crystal & symmetry & theory & electron effective mass [m_e] \\
\hline
CaAgVO4 & Pnma & ML-r2SCAN & 2.17 \\
SrLa4Cu6S10 & P-1 & ML-r2SCAN & 1.34 \\